Learned estimates of DFT results for materials that may not exist

With ML-r²SCAN, we obtain for a-AlO0.81N0.46 (remark: a learned potential made the glass) an estimated electronic gap counting tail states of 2.92 eV.
Calculations on amorphous Si90Al10 oxynitride with 36% N with ML-HSE06 (remark: a learned potential made the glass) yield an estimated electronic gap counting tail states of 4.74 eV.